Machine-learning estimates, not calculations

{"formula": "tetragonal TiSb2(110)/cubic NaCl(110) interface", "xc": "estimated r²SCAN+rVV10", "remark": "this method failed a lab check: work of separation", "work of separation [J/m²]": 0.4}
{"formula": "P-3m1 TiSe2(0001) on P42/nmc HfO2(001)", "xc": "estimated r²SCAN+rVV10", "remark": "this method failed a lab check: work of separation", "work of separation [J/m²]": 0.3}
{"formula": "Ta(110)/LiCl(001) interface", "xc": "estimated r²SCAN+rVV10", "remark": "this method failed a lab check: a work of adhesion's change between two substrates", "work of separation [J/m²]": 0.3}
{"formula": "orthorhombic Cu2GeTe3(101)/L10 NbIr(101) interface", "xc": "estimated r²SCAN+rVV10", "work of separation [J/m²]": 2.4}
{"formula": "hexagonal La(0001)/tetragonal Nb5Ge3(110) interface", "xc": "estimated r²SCAN+rVV10", "work of separation [J/m²]": 2.9}
{"formula": "L21 Co2FeAl(111)/hexagonal Sc5Ge3(0001) interface", "xc": "estimated r²SCAN+rVV10", "work of separation [J/m²]": 3.5}
{"formula": "C49 ZrSi2(010)/tetragonal Ba3SiO5(001) interface", "xc": "estimated r²SCAN+rVV10", "remark": "this method failed a lab check: work of separation", "work of separation [J/m²]": 1.3}
{"formula": "body-centered tetragonal In(101)/TaN(10-11) [P-62m] interface", "xc": "estimated r²SCAN+rVV10", "work of separation [J/m²]": 1.7}
{"formula": "Fm-3m Co2MnGe(111) on Fm-3m Rb2PbCl6(111)", "xc": "estimated r²SCAN+rVV10", "remark": "this method failed a lab check: work of separation", "work of separation [J/m²]": 1.8}
{"formula": "I-43d Y2C3(100) on P4/mmm FePd(001)", "xc": "estimated r²SCAN+rVV10", "work of separation [J/m²]": 3.1}
{"formula": "α-Ga(001)/hexagonal Zr5Si3(10-11) interface", "xc": "estimated r²SCAN+rVV10", "work of separation [J/m²]": 2.8}
{"formula": "orthorhombic Co2Si(001)/cubic MgRh2O4(110) interface", "xc": "estimated r²SCAN+rVV10", "remark": "this method failed a lab check: work of separation", "work of separation [J/m²]": 3.3}
{"formula": "tetragonal MgSiAs2(001)/tetragonal Ba2ZrO4(001) interface", "xc": "estimated r²SCAN+rVV10", "work of separation [J/m²]": 1}
{"formula": "cubic TaN(100)/hexagonal CrSb(10-10) interface", "xc": "estimated r²SCAN+rVV10", "work of separation [J/m²]": 0.9}
{"formula": "CsCl-type NdHg(111)/trigonal GaPO4(10-12) interface", "xc": "estimated r²SCAN+rVV10", "remark": "this method failed a lab check: work of separation", "work of separation [J/m²]": 2.3}
{"formula": "tetragonal Zr3Ge(100)/tetragonal NbAs(001) interface", "xc": "estimated r²SCAN+rVV10", "work of separation [J/m²]": 3.8}